A fitted model's guesses for possibly hypothetical materials (not first-principles results):

Bi1 Cu3 S4 Sn1 in #1 | ML-r2SCAN+rVV10 | bulk modulus K 52 GPa
V15As in Cmmm | ML-DFT (r2SCAN) | bulk modulus K 173 GPa